Estimates for ideal, clean interfaces

Calculations on P4132 Ta3Al2C(100) on Pm-3m FeNi3(100) with ML-r²SCAN+rVV10 yield a work per unit area to separate the interface into two free surfaces of 4.6 J m⁻². With ML-r²SCAN+rVV10, we obtain for the SrZnO2(100) (Pnma)/Li2O(111) (Fm-3m) interface a work per unit area to separate the interface into two free surfaces of 0.9 J m⁻². With ML-r²SCAN+rVV10, we obtain for the Cu2ZnSnS4(001) (I-4)/CdP2(100) (Pna21) interface a work per unit area to separate the interface into two free surfaces of 0.8 J m⁻². With ML-r²SCAN+rVV10, we obtain for Pm-3m CoGa(110) on Fm-3m NiSi2(111) a work per unit area to separate the interface into two free surfaces of 2.6 J m⁻². Calculations on the CuAu(101) (P4/mmm)/MgGeN2(010) (Pna21) interface with ML-r²SCAN+rVV10 (remark: this method failed a lab check: work of separation) yield a work per unit area to separate the interface into two free surfaces of 1.5 J m⁻². With ML-r²SCAN+rVV10, we obtain for Sr(111) on a N-ended Ti3AlN(001) (antiperovskite type) substrate (remark: this method has passed no lab check, and failed one on pairs that react) a reversible work per unit area to separate the interface into two free surfaces of 1.3 J m⁻². With ML-r²SCAN+rVV10, we obtain for I4/mmm Rb2CaH4(001) on R-3m Bi2Te3(0001) a work per unit area to separate the interface into two free surfaces of 0.2 J m⁻². With ML-r²SCAN+rVV10, we obtain for Pnma CaZrO3(001) on Pa-3 PtP2(110) a work per unit area to separate the interface into two free surfaces of 1.4 J m⁻².